Properties predicted by machine learning for possibly hypothetical materials (not first-principles results)

Within ML-HSE06 hybrid DFT, C₆CuK₂O₁₂Pb (space group Fmmm) is found to have a high-frequency dielectric constant ε∞ of 2.69.

Mg2HgZn2Se5 (space group I-4m2) was studied in ML-r2SCAN meta-GGA, where its electronic contribution to the dielectric constant from r2SCAN equals 6.04.

Within ML-r2SCAN meta-GGA, Ag₂CdGeSe₄ (space group Pna2₁) is found to have an electronic contribution to the dielectric constant from r2SCAN of 7.97.

Within ML-HSE06 hybrid DFT, Ag2MgCS4 (space group I-42m) is found to have a high-frequency dielectric constant ε∞ of 5.16.

Ac3LaSc2Al2O12 (space group P21) was studied in ML-HSE06 hybrid DFT, where its high-frequency dielectric constant ε∞ equals 4.14.

Within ML-HSE06 hybrid DFT, CdF₄Sn (space group Pmn2₁) is found to have a high-frequency dielectric constant ε∞ of 2.92.

Ba2CaWO6 (space group P-3m1) was studied in ML-r2SCAN meta-GGA, where its electronic contribution to the dielectric constant from r2SCAN equals 4.14.

Within ML-r2SCAN meta-GGA, C11H6Li2N6O (space group Ima2) is found to have an electronic contribution to the dielectric constant from r2SCAN of 2.75.

LiO₇RbS₂ (space group P1̄) was studied in ML-r2SCAN meta-GGA, where its high-frequency dielectric constant ε∞ equals 2.23.

O₆Sr₂VY (space group P2₁/c) was studied in ML-r2SCAN meta-GGA, where its high-frequency dielectric constant ε∞ equals 5.28.

Bi₈O₂₈PdSi₇ (space group P1) was studied in ML-r2SCAN meta-GGA, where its high-frequency dielectric constant ε∞ equals 4.96.

Within ML-r2SCAN and HSE06, Ca₄O₆Pt (space group R3̄c) is found to have a high-frequency dielectric constant ε∞ of 4.04.

Within ML-r2SCAN+U and HSE06, CaCrFeHo₂O₁₀ (space group P1̄) is found to have a high-frequency dielectric constant ε∞ of 4.19.

Within ML-HSE06 hybrid DFT, AgF₂MoO₄P (space group P2₁/c) is found to have a high-frequency dielectric constant ε∞ of 3.31.

Ac₃Ce₃CoCs₈MnS₁₆ (space group P1̄) was studied in ML-r2SCAN and r2SCAN+rVV10, where its high-frequency dielectric constant ε∞ equals 5.05.

Fr4HfZrSCl10 (space group P-1) was studied in ML-r2SCAN meta-GGA, where its electronic contribution to the dielectric constant from r2SCAN equals 3.05.

B₃Ca₅HO₉ (space group Cm) was studied in ML-r2SCAN meta-GGA, where its high-frequency dielectric constant ε∞ equals 2.96.

NaCl-type potassium hydride was studied in ML-HSE06 hybrid DFT, where its high-frequency dielectric constant ε∞ equals 2.53.

Within ML-HSE06 hybrid DFT, Be₂CaF₈Mg (space group C2/c) is found to have a high-frequency dielectric constant ε∞ of 1.91.

Within ML-r2SCAN meta-GGA, N₄Na₂ReY (space group P4̄) is found to have an electronic contribution to the dielectric constant from r2SCAN of 4.83.

Within ML-r2SCAN meta-GGA, Al₅F₅S₃Te₂ (space group P2₁) is found to have a high-frequency dielectric constant ε∞ of 3.94.

Rb3In2Te4As2Se4 (space group P-1) was studied in ML-r2SCAN meta-GGA, where its electronic contribution to the dielectric constant from r2SCAN equals 5.96.

ClSiTe (space group C2/m) was studied in ML-r2SCAN meta-GGA, where its electronic contribution to the dielectric constant from r2SCAN equals 4.62.

Within ML-r2SCAN meta-GGA, Nd₂O₄Sr (space group Cmcm) is found to have a high-frequency dielectric constant ε∞ of 4.03.

Be₃LaN₂P (space group I4̄m2) was studied in ML-r2SCAN meta-GGA, where its high-frequency dielectric constant ε∞ equals 7.94.

Ag₂GeS₂Se (space group Imm2) was studied in ML-r2SCAN and r2SCAN+rVV10, where its high-frequency dielectric constant ε∞ equals 8.5.

Within ML-HSE06 hybrid DFT, TlH2PO4 (space group P-1) is found to have a high-frequency dielectric constant ε∞ of 2.88.

GeSSe (space group P2₁/c) was studied in ML-r2SCAN meta-GGA, where its high-frequency dielectric constant ε∞ equals 5.70.

Within ML-r2SCAN and r2SCAN+rVV10, lead chloride iodide (space group Pnma) is found to have a high-frequency dielectric constant ε∞ of 6.17.

Within ML-r2SCAN and r2SCAN+rVV10, ScSbTe3 (space group Pnma) is found to have a high-frequency dielectric constant ε∞ of 12.9.

Within ML-r2SCAN meta-GGA, GaInSe3 (space group R3m) is found to have an electronic contribution to the dielectric constant from r2SCAN of 7.62.

CCoFO₃ (space group C2/c) was studied in ML-HSE06 hybrid DFT, where its high-frequency dielectric constant ε∞ equals 3.83.